Approximate values from a learned model for possibly hypothetical materials (not calculations):

ML-r²SCAN+rVV10 run on (110)-oriented Ba3InP3 surface [No. 64] finished: ESS − EV (filled surface states) = 0.193 eV
ML-r2SCAN meta-GGA run on Ac2VO4(AsO4) [No. 119], (100) facet finished: ESS − EV (filled surface states) = 0.382 eV
ML-r2SCAN meta-GGA run on (01-12)-oriented CaPtO3 surface [No. 148] finished: ESS − EV (filled surface states) = 0.346 eV
ML-r²SCAN+rVV10 run on (10-10)-oriented K6CoSe4 surface [No. 186] finished: ESS − EV (filled surface states) = 0.135 eV
ML-r2SCAN meta-GGA run on (311)-oriented Sc3AsO7 surface [No. 20] finished: ESS − EV (filled surface states) = 0.209 eV
ML-r2SCAN meta-GGA run on (010)-oriented NaNbO3 surface [No. 38] finished: ESS − EV (filled surface states) = 0.177 eV
ML-r²SCAN+U run on (001)-oriented CsLuP2O7 surface [No. 14] finished: ESS − EV (filled surface states) = 0.62 eV
ML-r2SCAN meta-GGA run on (110)-oriented BaAl2B2O7 surface [No. 63] finished: ESS − EV (filled surface states) = 0.528 eV
ML-r2SCAN meta-GGA run on BeSb2 [C2/c], (100) surface finished: ESS − EV (filled surface states) = 0.164 eV
ML-r2SCAN meta-GGA run on Sr2TaTi2F13 [P2], (12-1) surface finished: ESS − EV (filled surface states) = 0.368 eV
ML-r2SCAN meta-GGA run on (100)-oriented NbON surface [No. 14] finished: ESS − EV (filled surface states) = 0.163 eV
ML-r2SCAN meta-GGA run on (101)-oriented HgSrHf2O6 surface [No. 121] finished: ESS − EV (filled surface states) = 0.293 eV
ML-r²SCAN+U run on (511)-oriented YVF5 surface [No. 15] finished: ESS − EV (filled surface states) = 0.290 eV
ML-r2SCAN meta-GGA run on (010)-oriented Ca2Br2Se6 surface [No. 14] finished: ESS − EV (filled surface states) = 0.211 eV
ML-r²SCAN+U run on (21-31)-oriented Sr3ScCoO6 surface [No. 167] finished: ESS − EV (filled surface states) = 0.443 eV
ML-r2SCAN meta-GGA run on (10-11)-oriented Au2S3 surface [No. 167] finished: ESS − EV (filled surface states) = 0.172 eV